Neural-network predictions for possibly hypothetical materials (not calculations).

[ML-r²SCAN+rVV10] Cs2Zn3Se4 (Ibam): hole effective mass mh* = 1.4 m₀